{"formula": "single-layer WSe2/Au (111)", "xc": "ML-r2SCAN+rVV10", "work per unit area to rigidly separate the interface [J m⁻²]": 0.6}
{"formula": "monolayer h-BN on NbS2", "xc": "ML-r2SCAN+rVV10", "work per unit area to rigidly separate the interface [J m⁻²]": 0.3}
{"formula": "single-layer Bi2Te3/NiAl (110)", "xc": "ML-r2SCAN+rVV10", "work per unit area to rigidly separate the interface [J m⁻²]": 1.0}
{"formula": "single-layer BiOBr/TiS2", "xc": "ML-r2SCAN+rVV10", "work per unit area to rigidly separate the interface [J m⁻²]": 0.2}
{"formula": "single-layer TiS3/ZrC (100)", "xc": "ML-r2SCAN+rVV10", "work per unit area to rigidly separate the interface [J m⁻²]": 0.7}
{"formula": "single-layer Bi2Se3/IrO2 (110)", "xc": "ML-r2SCAN+rVV10", "work per unit area to rigidly separate the interface [J m⁻²]": 1.1}
{"formula": "monolayer PbI2 on Ru(11-20)", "xc": "ML-r2SCAN+rVV10", "work per unit area to rigidly separate the interface [J m⁻²]": 1.8}
{"formula": "single-layer MoTe2/1T-TaSe2", "xc": "ML-r2SCAN+rVV10", "work per unit area to rigidly separate the interface [J m⁻²]": 0.3}
{"formula": "monolayer PdSe2 on ZrSiSe", "xc": "ML-r2SCAN+rVV10", "work per unit area to rigidly separate the interface [J m⁻²]": 0.3}
{"formula": "monolayer HfSe2 on Mo(110)", "xc": "ML-r2SCAN+rVV10", "work per unit area to rigidly separate the interface [J m⁻²]": 1.6}
{"formula": "single-layer PtSe2/TiTe2", "xc": "ML-r2SCAN+rVV10", "work per unit area to rigidly separate the interface [J m⁻²]": 0.3}
{"formula": "single-layer Bi2Se3/Cu (100)", "xc": "ML-r2SCAN+rVV10", "work per unit area to rigidly separate the interface [J m⁻²]": 1.5}
{"formula": "monolayer BiOI on NbN(100)", "xc": "ML-r2SCAN+rVV10", "work per unit area to rigidly separate the interface [J m⁻²]": 0.7}
{"formula": "monolayer WSi2N4 on ZrSiSe", "xc": "ML-r2SCAN+rVV10", "work per unit area to rigidly separate the interface [J m⁻²]": 0.3}
{"formula": "monolayer phosphorene on PdBi2", "xc": "ML-r2SCAN+rVV10", "work per unit area to rigidly separate the interface [J m⁻²]": 0.4}
{"formula": "single-layer WS2/Ag (111)", "xc": "ML-r2SCAN+rVV10", "work per unit area to rigidly separate the interface [J m⁻²]": 0.6}